Surrogate-model predictions

Q: What does ML-estimated hybrid DFT (HSE06) give for a nitrogen–tantalum defect pair (N_i–Ta_Hf) in monoclinic ordered Hf0.5Zr0.5O2 (space group Pc, monoclinic) (modeled as an ordered alloy) (remark: shallow levels aren't counted)?
A: The (3-/4-) level relative to the valence band maximum is 5.29 eV.

Task: estimate the estimated hybrid DFT (HSE06) result for Be on Si's site next to interstitial Ni in 4H-SiC (space group P63mc).
Answer: association energy ((Be_Si-Ni_i)[2-] formed from Be_Si[2-] + Ni_i[0], positive = bound) 0.96 eV